Values estimated by a neural network for materials that may not exist.

ML-r2SCAN+rVV10 with HSE06 band edges run on monoclinic BiVO4(11-1) covered by rhombohedral CuAlO2(01-12), fit 4 finished: ΔE_v (CuAlO2 relative to BiVO4) = 1.46 eV
ML-RPBE run on CrP2 (space group Cmc21), (100) surface finished: E_ad of H using RPBE = -0.14 eV
ML-r2SCAN+rVV10 with HSE06 band edges run on I4/mmm Nd2O2Te(101) on P63mc ZnO(0001)A (remark: 4f levels left out) finished: ΔE_v (Nd2O2Te relative to ZnO) = 1.77 eV
ML-r2SCAN meta-GGA run on a-W0.45Si0.25Ga0.24Ti0.06O2.33 (remark: a learned potential made the glass) finished: DC dielectric constant = 7.49
ML-r2SCAN with HSE06's shift run on a-La0.4B0.37W0.23O1.845 (remark: a learned potential made the glass; this method failed a lab check) finished: estimated Tauc gap = 4.62 eV
ML-r2SCAN meta-GGA run on Al5Au3Te (space group P63/mcm, hexagonal), neutral tellurium-site vacancy, under tellurium-rich conditions finished: energy of formation = 1.18 eV
ML-HSE06 hybrid DFT run on CaP3NOF18 (space group P3) finished: electronic part of the relative permittivity (ε_el) = 1.86
ML-r2SCAN meta-GGA run on amorphous SiO2/HfO2 with a mixed-oxide dipole layer (50% Sc, 50% Zr, 10.9×10¹⁴ cations/cm²) (remark: a learned potential made the glass; this method failed a lab check; the HfO2 is largely crystalline) finished: ΔV_T = -0.088 V
ML-r2SCAN+rVV10 run on KO3Rb5 (space group P2/m, monoclinic), Rb_O–O_Rb double antisite, charge: 0 finished: formation energy of a close antisite pair = 3.97 eV
ML-r2SCAN meta-GGA run on Hf2Mn3Ni8Sn (space group P63/mmc, hexagonal) finished: intrinsic resistivity at 300 K = 51 μΩ cm
ML-r2SCAN meta-GGA run on SnAl7 (space group Fm-3m), (111) surface finished: surface energy γ = 0.68 J/m²
ML-r2SCAN meta-GGA run on W on β-Ga2O3(001) finished: interfacial energy per unit area (γ_int) = 1.69 J/m²
ML-r2SCAN meta-GGA run on O4Sc3Ta (010) (space group Cmmm, orthorhombic) finished: surface energy γ = 1.07 J/m²
ML-r2SCAN meta-GGA run on NpO5Sr2 (space group C2/c, monoclinic) finished: average electron effective mass = 5.2 m_0
ML-r2SCAN+rVV10 run on Rb6In4Sn3Sb6Te15 (space group I4/mmm), (310) surface finished: surface energy γ = 0.34 J/m²
ML-r2SCAN meta-GGA run on Ag2BiFeLi7Se6Si (space group P-1, triclinic), at T = 300 K finished: lattice contribution to thermal conductivity in the isotopically pure limit = 0.74 W/(m·K)